Hf<sub>2</sub>Nb<sub>3</sub>S<sub>2</sub> (space group I4/mmm, no. 139)
functional: ML-r²SCAN+rVV10
Debye temperature: 307 K

V<sub>2</sub>MnFe<sub>3</sub> (space group P6<sub>3</sub>/mmc, no. 194)
functional: ML-r²SCAN
states at the Fermi level: 0.82 per eV per atom

Y<sub>2</sub>Fe<sub>8</sub>Co<sub>9</sub> (space group P6<sub>3</sub>/mmc, no. 194)
functional: ML-r²SCAN
cohesive energy: 4.71 eV/atom

CaIr2Co2 (space group P4/nmm)
functional: ML-r²SCAN
elastic constant (C66): 63.4 GPa

IrSb8Zn2 (space group C2/m)
functional: ML-r²SCAN
permittivity at 633 nm (ε1): 4.0

SiGe(001)/Nb<sub>3</sub>Ga interface
functional: ML-r²SCAN with HSE06 band edges
remark: this method failed a lab check
hole barrier: 0.51 eV

Pd2PtZn4 (space group Cmmm)
functional: ML-r²SCAN
absorption of a small sphere in water (400 to 700 nm): 24.0 μm²/μm³

Ca3Y2ZrAs6 (space group C2/m)
functional: ML-r²SCAN
estimated band gap with spin-orbit coupling: 0.00 eV

Bi(0001)/MgAl<sub>2</sub>O<sub>4</sub>(001) interface
functional: ML-r²SCAN+rVV10
remark: this method failed a lab check
contact angle: 89 degrees

LiCa<sub>2</sub>SnP<sub>3</sub>Pd<sub>15</sub> (space group P1, no. 1)
functional: ML-r²SCAN
interband ε2 (3 eV): 10.3

Sc<sub>2</sub>AgMg (space group Fm-3m, no. 225)
functional: ML-r²SCAN
mean interband ε2 from 800 to 2500 nm: 19.3

Cs2Sc2HfSe6 (space group C2/m)
functional: ML-r²SCAN+rVV10
hole density of states mass: 1.25 m_e

GdZn<sub>4</sub>In (space group F-43m, no. 216)
functional: ML-r²SCAN
interband ε2 (1 eV): 77

Ba<sub>4</sub>Hf<sub>3</sub>S<sub>10</sub> (space group I4/mmm, no. 139)
functional: ML-r²SCAN+rVV10 and r²SCAN
electron polaron mass: 0.48 m_e

AlTi(BO3)2 (space group P2/c)
functional: ML-r²SCAN+U
density: 3.70 g/cm³

InAs<sub>0.875</sub>Sb<sub>0.125</sub>/In<sub>0.0625</sub>Al<sub>0.625</sub>Ga<sub>0.3125</sub>Sb on a (001) InP substrate
functional: ML-HSE06 + SOC
estimated second layer's gap: 0.93 eV

EuY<sub>2</sub>TaO<sub>7</sub> (space group R-3c, no. 167), oxygen vacancy defect
functional: ML-HSE06
remark: further charges may be stable
transition level below conduction band (0/-1): 0.49 eV

CaTi<sub>2</sub>CdSn<sub>2</sub>O<sub>10</sub> (space group P-1, no. 2)
functional: ML-r²SCAN
cohesive energy: 5.50 eV/atom

Mg<sub>7</sub>Sn<sub>2</sub> (space group P-3m1, no. 164)
functional: ML-r²SCAN
interband ε2 (0.75 eV): 68

ZnInAsS (space group C2/m, no. 12)
functional: ML-r²SCAN
estimated least direct gap: 0.67 eV

YTl<sub>3</sub> (space group Pm-3m, no. 221)
functional: ML-r²SCAN
permittivity at 633 nm (ε2): 18.0

RbAtCl4 (space group I4/mcm)
functional: ML-r²SCAN + SOC
r2SCAN gap with the coupling: 2.43 eV

La<sub>2</sub>TiAs<sub>2</sub>N<sub>6</sub> (space group R-3m, no. 166)
functional: ML-r²SCAN + SOC
r2SCAN gap with the coupling: 1.13 eV

Na<sub>2</sub>TaNbO<sub>6</sub> (space group R3, no. 146)
functional: ML-HSE06
refractive index: 2.00